Estimated by a model fitted to DFT

Task: estimate the surrogate r2SCAN+rVV10 result for Pm-3m MgPd(110) on Pm-3m MgAg(100).
Answer: work of separation 2.04 J/m²

Task: estimate the surrogate r2SCAN+rVV10 result for Pm-3m BaNbO3(100) on Pnnm RuAs2(010) (remark: this method failed a lab check: work of separation).
Answer: work of separation 1.31 J/m²

Q: What does surrogate r2SCAN+rVV10 give for an orthorhombic NbB (111)/orthorhombic Gd3GaO6 (110) stack (remark: this method failed a lab check: work of separation)?
A: The work of separation is 1.7 J/m².

Task: estimate the surrogate r2SCAN+rVV10 result for a fcc Pt (111)/orthorhombic MoP2 (111) stack.
Answer: work of separation 3.68 J/m²

Task: estimate the surrogate r2SCAN+rVV10 result for a rhombohedral Ni3Se2 (10-11)/cubic PbSe (100) stack (remark: this method failed a lab check: work of separation).
Answer: work of separation 0.82 J/m²

Q: What does surrogate r2SCAN+rVV10 give for I4/mmm Mn2Au(001) on I-42d CuGaS2(103) (remark: this method failed a lab check: work of separation)?
A: The work of separation is 2.19 J/m².

Q: What does surrogate r2SCAN+rVV10 give for a cubic ZrRh3 (111)/trigonal ZrS2 (0001) stack (remark: this method failed a lab check: work of separation)?
A: The work of separation is 1.92 J/m².

Q: What does surrogate r2SCAN+rVV10 give for the Ta (110)/MoB (112) interface (remark: this method has passed no lab check, and failed one on pairs that react)?
A: The work of separation is 5.08 J/m².